This document contains no calculations or measurements, only machine-learned estimates of what each named method would give. Some random noise has been added.

We consider the Re(0001)/MoO2(-101) interface after the addition of zirconium at an areal density of 13.6 nm^-2 (remark: this method has passed no lab check, and failed one on pairs that react), for which the ML-r²SCAN+rVV10 work of separation (relaxed separated slabs minus the joined interface, per unit area, with the impurity on its preferred side) is 4.8 J/m2.
ML-r²SCAN+rVV10 film-substrate work of separation (including relaxation, with the impurity remaining on the surface where it is more stable) for the CuAu(101)-on-ZnF2(110) interface carrying fluorine at 0.20 monolayer coverage (remark: this method failed a lab check: a work of adhesion's change between two substrates): about 1.0 J/m2.
System: the Os(0001)/C-terminated WC(0001) interface after the addition of 4.6 atoms/nm² of titanium (remark: not checked against measurements); functional: ML-DFT (r2SCAN); interfacial work of separation (both surfaces relaxed, impurity retained by the one that binds it more strongly): 2.38 J/m2.
Modelling Sb2O3(100) coated with Cu(001), with nitrogen at 2.3 atoms per nm² at the boundary (remark: this method failed a lab check: a work of adhesion's change between two substrates) with ML-r²SCAN+rVV10, one finds that the film-substrate work of separation (including relaxation, with the impurity remaining on the surface where it is more stable) is 0.4 J/m2.
